Machine-learning estimates, not calculations

{"formula": "P-6m2 molybdenum phosphide (10-10)/F-43m HfPdSn(100)", "xc": "surrogate r2SCAN+rVV10", "remark": "this method failed a lab check: work of separation", "ideal work of separation [J/m²]": 2.52}
{"formula": "P-3m1 neodymium oxysulfide (0001)/F-43m cadmium telluride (100)", "xc": "surrogate r2SCAN+rVV10", "ideal work of separation [J/m²]": 0.41}
{"formula": "Pm-3m PrHg(111)/P4_2/mnm magnesium fluoride (100)", "xc": "surrogate r2SCAN+rVV10", "remark": "this method failed a lab check: work of separation", "ideal work of separation [J/m²]": 0.72}
{"formula": "Fd-3m magnesium aluminate (100)/R3m molybdenum disulfide (0001)", "xc": "surrogate r2SCAN+rVV10", "ideal work of separation [J/m²]": 0.27}
{"formula": "Fm-3m Au(111) on Pm-3m HfRu(111)", "xc": "surrogate r2SCAN+rVV10", "ideal work of separation [J/m²]": 3.48}
{"formula": "I-42m Cu2ZnSiTe4(001) on Fm-3m BaO(100)", "xc": "surrogate r2SCAN+rVV10", "ideal work of separation [J/m²]": 0.63}
{"formula": "Pm-3n Nb3Au(100)/Fm-3m nickel disilicide (110)", "xc": "surrogate r2SCAN+rVV10", "ideal work of separation [J/m²]": 3.43}
{"formula": "Pnma cobalt monoboride (210)/P6_3/mcm pentatitanium trisilicide (10-11)", "xc": "surrogate r2SCAN+rVV10", "ideal work of separation [J/m²]": 4.29}
{"formula": "Fm-3m lanthanum antimonide (100)/Im-3m tantalum(100)", "xc": "surrogate r2SCAN+rVV10", "ideal work of separation [J/m²]": 2.53}
{"formula": "cerium(111) coating on strontium molybdate(IV) (110)", "xc": "surrogate r2SCAN+rVV10", "remark": "this method has passed no lab check, and failed one on pairs that react", "ideal work of separation [J/m²]": 2.89}
{"formula": "Pm-3m cesium lead chloride (100)/P4/nmm calcium hydride chloride (001)", "xc": "surrogate r2SCAN+rVV10", "ideal work of separation [J/m²]": 0.29}
{"formula": "P6_3/mmc PtSb(10-10)/P-4m2 AlInP2(100) [zincblende (110)]", "xc": "surrogate r2SCAN+rVV10", "remark": "this method failed a lab check: work of separation", "ideal work of separation [J/m²]": 1.43}
{"formula": "R-3 zinc metatitanate (0001)/R-3m thallium antimony telluride (0001)", "xc": "surrogate r2SCAN+rVV10", "ideal work of separation [J/m²]": 0.36}
{"formula": "Fm-3m Yb(100) on Fd-3m MgAl2O4(100)", "xc": "surrogate r2SCAN+rVV10", "remark": "this method failed a lab check: work of separation", "ideal work of separation [J/m²]": 2.04}
{"formula": "P-6m2 niobium nitride (10-10)/R-3m sodium bifluoride (01-12)", "xc": "surrogate r2SCAN+rVV10", "remark": "this method failed a lab check: work of separation", "ideal work of separation [J/m²]": 0.5}
{"formula": "Im-3m niobium(110)/Fm-3m tantalum carbide (100)", "xc": "surrogate r2SCAN+rVV10", "ideal work of separation [J/m²]": 3.81}
{"formula": "P4_2/mnm magnesium fluoride (100)/Pnma tin selenide (100)", "xc": "surrogate r2SCAN+rVV10", "ideal work of separation [J/m²]": 0.24}
{"formula": "P6_3/mmc ZrNi3(10-11)/P6/mmm scandium diboride (0001)", "xc": "surrogate r2SCAN+rVV10", "ideal work of separation [J/m²]": 5.71}
{"formula": "F-43m GaAs(110) on Fm-3m Rb2PbCl6(110)", "xc": "surrogate r2SCAN+rVV10", "ideal work of separation [J/m²]": 0.81}
{"formula": "Pnma SrCO3(101) on P42/nmc ZrO2(001)", "xc": "surrogate r2SCAN+rVV10", "ideal work of separation [J/m²]": 0.97}
{"formula": "Fm-3m lanthanum dihydride (111)/R-3m Pt2Te3(0001)", "xc": "surrogate r2SCAN+rVV10", "ideal work of separation [J/m²]": 1.76}
{"formula": "Pm-3m SmRh(111)/Pm-3m PrCd(111)", "xc": "surrogate r2SCAN+rVV10", "ideal work of separation [J/m²]": 2.8}
{"formula": "P4/nmm lead fluorobromide (001)/Fm-3m rubidium chloride (100)", "xc": "surrogate r2SCAN+rVV10", "ideal work of separation [J/m²]": 0.18}
{"formula": "Fm-3m NbN(100) on Pmn21 Cu2CdSiS4(010)", "xc": "surrogate r2SCAN+rVV10", "remark": "this method failed a lab check: work of separation", "ideal work of separation [J/m²]": 0.87}